Estimated by a model fitted to DFT

4H-SiC [P63mc], Pt occupying one C site adjacent to Al at a site normally held by C by ML-estimated HSE06 (remark: shallow levels aren't counted) -> energy of the +1/0 transition above the valence band top 1.51 eV